orthorhombic Cu₂MnIn₂S (space group Imm2) by ML-r²SCAN+rVV10 → compression modulus 73 GPa
spinel-structured ZnAl₂O₄(001) with an Ag(001) overlayer by ML-r²SCAN+rVV10 with HSE06 band edges → Schottky barrier to the conduction band 2.33 eV